# A fitted model's guesses for known or invented materials (not first-principles results)

Formula & Space group & Method & Mean sound velocity v_m [km s⁻¹] \\
\hline
monoclinic MgZn6Ni8Bi & Pm & ML-DFT-r2SCAN & 2.6 \\
orthorhombic Ca3Ti4 & Immm & ML-DFT-r2SCAN & 3.1 \\